Estimated by a model fitted to DFT

monoclinic HfO2 in P21/c, B on Hf's site next to Si on Hf's site by estimated HSE06 hybrid DFT (remark: shallow levels aren't counted) => transition level ε(3-/4-) measured from the VBM 5.56 eV